ML-r2SCAN with HSE06 band edges gives WN on SiGe(110) (remark: this method failed a lab check) an electron barrier of 0.55 eV.
ML-r2SCAN with HSE06 band edges gives the TiNi<sub>3</sub>–ZnO(0001) interface (remark: this method failed a lab check) an electron barrier of -0.70 eV.
ML-r2SCAN with HSE06 band edges gives the NbRh<sub>3</sub>–AlGaN<sub>2</sub>(10-10) interface (remark: this method failed a lab check) an electron barrier of 2.03 eV.
ML-r2SCAN with HSE06 band edges predicts that the Zr<sub>2</sub>Si–O-terminated diamond(110) interface (remark: this method failed a lab check) has an electron barrier of 3.22 eV.
ML-r2SCAN with HSE06 band edges predicts that the RhTe–CdS(0001) interface (remark: this method failed a lab check) has an electron barrier of 0.24 eV.
ML-r2SCAN with HSE06 band edges predicts that PdGa5 on Si(111), with segregated Se (remark: this method failed a lab check) has an electron barrier of 0.53 eV.
ML-r2SCAN with HSE06 band edges predicts that the TiPt<sub>3</sub>–β-Ga<sub>2</sub>O<sub>3</sub>(100) interface (remark: this method failed a lab check) has an electron barrier of 0.64 eV.
ML-r2SCAN with HSE06 band edges predicts that the Ti<sub>3</sub>Au–AlGaN<sub>2</sub>(10-10) interface (remark: this method failed a lab check) has an electron barrier of 1.44 eV.
ML-r2SCAN with HSE06 band edges gives the Ta<sub>2</sub>Co–CdZnTe<sub>2</sub>(001) interface (remark: this method failed a lab check) an electron barrier of 0.92 eV.
ML-r2SCAN with HSE06 band edges gives the SrVO<sub>3</sub>–InAlP<sub>2</sub>(110) interface (remark: this method failed a lab check) an electron barrier of 1.52 eV.
ML-r2SCAN with HSE06 band edges gives the TaRu–3C-SiC(110) interface (remark: this method failed a lab check) an electron barrier of 0.61 eV.
ML-r2SCAN with HSE06 band edges gives the TaSn<sub>2</sub>–BeTe(001) interface (remark: this method failed a lab check) an electron barrier of 1.90 eV.